Values estimated by a neural network for known or invented materials

compound & space group & case & method & remark & result \\
\hline
IrTc on amorphous Al2O3 & - & - & ML-r2SCAN & a learned potential made the glass & work of separation with slabs frozen at the interface geometry 1.9 J/m2 \\
amorphous Si81B19 oxide & - & - & ML-r2SCAN with HSE06's shift & a learned potential made the glass; this method failed a lab check & predicted E$_{Tauc}$ 8.2 eV \\
copper (111)/gallium phosphate (01−12) interface & - & - & ML-r2SCAN+rVV10 with HSE06 band edges & - & n-type Schottky barrier height 2.5 eV \\
Fe$_{4}$BC$_{3}$ & Pm-3m & - & ML-r2SCAN & - & heat of formation 0.3 eV atom⁻¹ \\
BaPdCa$_{2}$ & Pmma & - & ML-r2SCAN & - & predicted E$_{g}$ 0.0 eV \\
V$_{2}$FeGaO$_{6}$ & R3 & - & ML-r2SCAN+U & - & m$_{e}$* 9 m_0 \\
Ba2IrN & I-42d & - & ML-r2SCAN+rVV10 & - & heat of formation -0.5 eV atom⁻¹ \\
PdSiO$_{4}$ & C2/m & titanium replacing oxygen (Ti$_\text{O}$) & ML-HSE06 & further charges may be stable & (−1/0) thermodynamic transition level above the valence band edge 2.5 eV \\
film of dititanium carbide (100) [Fd-3m] on lead sesquioxide (10-1) [P2$_{1}$/c] & - & - & ML-r2SCAN+rVV10 & this method failed a lab check & work of separation 4.6 J/m2 \\
BN & P6$_{3}$/mmc & silicon replacing boron (Si$_\text{B}$) & ML-r2SCAN & further charges may be stable & (0/+1) thermodynamic transition level above the valence band edge 2.7 eV \\
amorphous Ta76Sr14Nb10 oxide & - & - & ML-r2SCAN+rVV10 & a learned potential made the glass & energy of formation -3.1 eV atom⁻¹ \\
Cu$_{2}$BaGe & R-3m & - & ML-r2SCAN & - & plasma frequency 4.4 eV \\
BiRuNb$_{12}$Si$_{4}$C$_{6}$ & P-6m2 & - & ML-r2SCAN & - & compression modulus 208 GPa \\
GaP$_{0.25}$As$_{0.75}$/germanium heterojunction, (001) orientation, at the in-plane lattice constant of ZnTe & - & - & ML-HSE06 + spin-orbit coupling & this method failed a lab check & valence band offset (GaAs$_{0.75}$P$_{0.25}$ relative to Ge) -0.5 eV \\
ScTa31N32 & Pm-3m & (100) surface & ML-r2SCAN & - & E$_{surf}$ 1.2 J/m2 \\
crystalline MoNbN$_{2}$ electrode on alumina & - & - & ML-r2SCAN & a learned potential made the glass; this method failed a lab check & effective workfunction Φ$_{eff}$ 3.6 eV \\
Al$_{9}$Ga$_{6}$Ge$_{3}$As$_{14}$ & Fmm2 & - & ML-r2SCAN & - & shear modulus G 38 GPa \\
amorphous Al$_{0.43}$Si$_{0.36}$La$_{0.21}$O$_{x}$N$_{y}$ (N/(N+O) = 0.39) & - & - & ML-r2SCAN+rVV10 & a learned potential made the glass & Young's modulus 130 GPa \\
double-layer CuS$_{2}$Te & - & - & ML-r2SCAN+rVV10 & this method failed a lab check & work of separation 0.40 J/m2 \\
amorphous Ga$_{0.1}$Pt$_{0.1}$Se$_{0.8}$ & - & - & an ML model of a learned potential & - & density (d) 4.4 g/cc \\
Al$_{4}$PtPdSr$_{2}$ & Amm2 & - & ML-r2SCAN & - & predicted E$_{g}$ 0.0 eV \\
CaSnF$_{6}$ (11-20) [R-3]/calcium carbonate (0001) [R-3c], fit 2 & - & - & ML-r2SCAN+rVV10 with HSE06 band edges & - & valence band offset (CaSnF$_{6}$ relative to CaCO$_{3}$) -3.8 eV \\
Nb$_{5}$Sb$_{4}$/zinc oxide (000-1) & - & - & ML-r2SCAN & - & interface energy E$_{int}$ -0.3 J/m2 \\
TlAgGe$_{2}$P$_{4}$ & I-4 & - & ML-r2SCAN+rVV10 & - & compression modulus 76 GPa \\